Rough figures, taken from calculations and perturbed at random.

With the approximate r2SCAN+rVV10 functional, the work of separation for Co2MnSi (111) [Fm-3m] on an YOF (0001) [R-3m] substrate (remark: this method failed a lab check: work of separation) works out to 1.3 J/m².
Within the approximate r2SCAN+rVV10 approximation, the work of separation for TmTl (111) [Pm-3m] on an YOF (0001) [R-3m] substrate (remark: this method failed a lab check: work of separation) takes the value about 0.56 J/m².
For Ni (111) deposited on SnO2 (110) (remark: this method failed a lab check: a work of adhesion's change between two substrates), approximate r2SCAN+rVV10 gives the work of separation as about 1.91 J/m².
Going by approximate r2SCAN+rVV10, the work of separation for Fm-3m Rh(110) on F-43m AlP(110) (remark: this method failed a lab check: work of separation) should be 3.57 J/m².
Density functional theory with approximate r2SCAN+rVV10 puts the work of separation for NdTe (100) [Fm-3m] on a Rh (111) [Fm-3m] substrate at about 2.8 J/m².
According to approximate r2SCAN+rVV10, the work of separation for P2/c ScNbO4(010) on F-43m InSb(110) equals 0.51 J/m².
With approximate r2SCAN+rVV10, the work of separation for Mo (110) deposited on Sc-terminated ScB2 (0001) is about 3.54 J/m².
Note on Sn (100) deposited on ε-TaN-type TaN (11−20): work of separation with approximate r2SCAN+rVV10 is 0.76 J/m².
The approximate r2SCAN+rVV10 result for the work of separation of YSe (100) [Fm-3m] on a Ho2O2Se (01-11) [P-3m1] substrate (remark: this method failed a lab check: work of separation) is about 0.40 J/m².
The approximate r2SCAN+rVV10 number for the work of separation of Y3Ge5 (010) [Fdd2] on a TmOI (001) [P4/nmm] substrate (remark: this method failed a lab check: work of separation) is 0.36 J/m².
The work of separation obtained with approximate r2SCAN+rVV10 for Au (111) deposited on YVO4 (100) (remark: this method failed a lab check: a work of adhesion's change between two substrates) is about 0.11 J/m².
When ScAl3 (111) [Pm-3m] on a Ge2ON2 (100) [Cmc21] substrate (remark: this method failed a lab check: work of separation) is treated with approximate r2SCAN+rVV10, the work of separation is 2.99 J/m².
[approximate r2SCAN+rVV10] The work of separation for LiBr (100) [Fm-3m] on a CoAsS (010) [Pca21] substrate is 0.79 J/m².
